Estimates for ideal, clean interfaces

formula & functional & remark & W$_{sep}$ [J/m2] \\
\hline
bcc W(110) on top of trigonal Er$_{2}$O$_{2}$Se(0001) & surrogate r2SCAN+rVV10 & this method failed a lab check: work of separation & 1.87 \\
rock-salt LiI(110) on top of monoclinic ScTaO$_{4}$(110) & surrogate r2SCAN+rVV10 & - & 0.48 \\
P63/mmc Hf(10-10) on I41/amd HfSiO4(110) & surrogate r2SCAN+rVV10 & this method failed a lab check: work of separation & 1.97 \\
fcc Ni(111) on top of tetragonal Pr$_{2}$O$_{2}$Te(101) & surrogate r2SCAN+rVV10 & this method failed a lab check: work of separation & 1.27 \\